# Values estimated by a neural network for materials that may not exist (not simulated directly)

Formula & Symmetry & Case & Theory & Surface energy [J/m2] \\
\hline
FRhSe$_{3}$Sr$_{2}$ & P2$_{1}$/m & (001)-oriented surface & ML-r²SCAN & 0.46 \\
Bi$_{2}$Se$_{2}$Te & C2/m & (100)-oriented surface & ML-r2SCAN+rVV10 & 0.20 \\
CrSi & Cmcm & (110)-oriented surface & ML-r²SCAN & 1.78 \\
CaNd2GdAl & P6/mmm & (10-11) surface & ML-r²SCAN & 0.90 \\
As$_{2}$HgRa$_{2}$ & Ibam & (130)-oriented surface & ML-r²SCAN & 0.42 \\
Al$_{3}$Cu$_{7}$Y$_{2}$ & P2/m & (100)-oriented surface & ML-r2SCAN+D4 & 1.66 \\
AlO$_{5}$PtY & Pbam & (010)-oriented surface & ML-r²SCAN & 1.84 \\
Au$_{6}$Cu$_{17}$GaSn$_{4}$ & R$\bar{3}$m & (10$\bar{1}$4)-oriented surface & ML-r²SCAN & 1.12 \\
Ga$_{2}$Nd$_{2}$O$_{7}$Sr & P4$_{2}$/mnm & (112)-oriented surface & ML-r²SCAN & 1.33 \\
Ba$_{6}$NSb$_{2}$ & Cmce & (110)-oriented surface & ML-r2SCAN+rVV10 & 0.45 \\
C$_{12}$LiNa & Immm & (011)-oriented surface & ML-r²SCAN & 1.07 \\
CrGeMn & Pnma & (201)-oriented surface & ML-r²SCAN & 1.38 \\
Ag2B2Te3S & C2 & (210) surface & ML-r²SCAN & 0.23 \\
ClF$_{3}$Si & Cmc2$_{1}$ & (010)-oriented surface & ML-r2SCAN+rVV10 & 0.08 \\
Se$_{3}$SrTa & P6$_{3}$/mmc & (10$\bar{1}$1)-oriented surface & ML-r²SCAN & 0.23 \\
FRbSSr & P4/nmm & (112)-oriented surface & ML-r²SCAN & 0.44 \\
Fe$_{3}$Ga$_{2}$ & C2/m & (401)-oriented surface & ML-r²SCAN & 1.62 \\
InNdSb$_{2}$ & P4/mmm & (114)-oriented surface & ML-r²SCAN & 0.49 \\
BaLiS$_{3}$Sb & Pbam & (010)-oriented surface & ML-r2SCAN+rVV10 & 0.47 \\
AgCl$_{6}$Os & P4$_{2}$/m & (100)-oriented surface & ML-r²SCAN & 0.09 \\
Be$_{2}$Er$_{2}$F$_{20}$KMo$_{3}$ & R$\bar{3}$ & (01$\bar{1}$2)-oriented surface & ML-r2SCAN+U & 0.63 \\
Li3I2Br & Cmc21 & (100) surface & ML-r2SCAN+rVV10 & 0.22 \\
AgBi2CuSe4 & Pmn21 & (210) surface & ML-r2SCAN+rVV10 & 0.37 \\
Au$_{2}$Pd$_{9}$V & P$\bar{4}$m2 & (001)-oriented surface & ML-r²SCAN & 1.46 \\